Machine-learning estimates for known or invented materials (not calculations)

Calculations on the junction between β-Al$_{1.5}$In$_{0.25}$Ga$_{0.25}$O$_3$ and β-Al$_{1.25}$In$_{0.5}$Ga$_{0.25}$O$_3$, ($\bar{2}$01) orientation, at the in-plane lattice constant of β-Al$_{0.5}$Ga$_{1.5}$O$_3$ with an ML model of a dielectric-dependent hybrid+SOC (remark: this method failed a lab check) yield a hole barrier from the first layer into the second of -0.3 eV.
With an ML model of a dielectric-dependent hybrid+SOC, we obtain for the junction between β-Ga$_{1.75}$In$_{0.25}$O$_3$ and β-Al$_{1.25}$In$_{0.25}$Ga$_{0.5}$O$_3$, ($\bar{2}$01) orientation, at the in-plane lattice constant of β-Al$_{0.5}$Ga$_{1.5}$O$_3$ (remark: this method failed a lab check) a hole barrier from the first layer into the second of 0.3 eV.
With an ML model of a dielectric-dependent hybrid+SOC, we obtain for the junction between BaTiO$_3$ and YInO$_3$, (001) orientation, at the in-plane lattice constant of Ba$_{0.5}$Ca$_{0.5}$Hf$_{0.25}$Sn$_{0.75}$O$_3$ (remark: this method failed a lab check) a hole barrier from the first layer into the second of 0.2 eV.
With an ML model of a dielectric-dependent hybrid+SOC, we obtain for the junction between BiGaO$_3$ and NaSbO$_3$, (001) orientation, at the in-plane lattice constant of KTa$_{0.75}$Nb$_{0.25}$O$_3$ (remark: this method failed a lab check) a hole barrier from the first layer into the second of 1.4 eV.
With an ML model of a dielectric-dependent hybrid+SOC, we obtain for β-AlIn0.5Ga0.5O3/β-AlGaO3 on β-AlGaO3(−201) (remark: this method failed a lab check) a hole barrier from the first layer into the second of 0.5 eV.
Calculations on the junction between AgNbO$_3$ and BiSc$_{0.75}$Al$_{0.25}$O$_3$, (001) orientation, at the in-plane lattice constant of PbHfO$_3$ with an ML model of a dielectric-dependent hybrid+SOC (remark: this method failed a lab check) yield a hole barrier from the first layer into the second of 0.2 eV.
With an ML model of a dielectric-dependent hybrid+SOC, we obtain for the junction between AgTaO$_3$ and Y$_{0.5}$La$_{0.5}$ScO$_3$, (001) orientation, at the in-plane lattice constant of LaScO$_3$ (remark: this method failed a lab check) a hole barrier from the first layer into the second of 0.7 eV.
Calculations on the junction between β-Al$_{1.25}$In$_{0.5}$Ga$_{0.25}$O$_3$ and β-Al$_{0.75}$In$_{0.5}$Ga$_{0.75}$O$_3$, (001) orientation, at the in-plane lattice constant of β-Al$_{1.5}$In$_{0.5}$O$_3$ with an ML model of a dielectric-dependent hybrid+SOC (remark: this method failed a lab check) yield a hole barrier from the first layer into the second of -0.2 eV.